# Predictions of a model fitted to DFT for materials that may not exist (not simulated directly)

Q: What does ML-r2SCAN give for LaMo7RuN9O in P1, no. 1?
A: The elastic modulus is 324 GPa.

Q: What does ML-r2SCAN give for hafnium carbodiimide in Pbcn, no. 60?
A: The max. polar LO freq. is 2362 cm^-1.

Task: estimate the ML-r2SCAN result for WZn2In in Pmmn, no. 59.
Answer: solar absorptivity of the opaque material 49.4 %

Q: What does ML-r2SCAN give for Ga2HfO5 in P2_1, no. 4?
A: The m* (hole polaron) is 9.6 mₑ.

Q: What does ML-r2SCAN give for TaTiB3 in Cmcm, no. 63?
A: The crystallographic density Dx is 9.06 g/cm³.

Task: estimate the ML-r2SCAN with spin–orbit coupling result for LiP3O8 in Cmcm, no. 63.
Answer: valence-band spin-splitting coefficient α 0.0000 eV Å

Q: What does ML-r2SCAN give for KLuHfS4 in Imma, no. 74?
A: The F_vib(298 K) is -18 meV/atom.

Q: What does ML-r2SCAN give for InGa2Cl7 in Pna2_1, no. 33?
A: The r²SCAN energy gap without spin-orbit interaction is 4.06 eV.